# Values estimated by a neural network

According to ML-r2SCAN meta-GGA, Ce2 Mg6 Se24 Ti9 U1 [Pmm2] has a formation energy per atom of -1.48 eV atom⁻¹.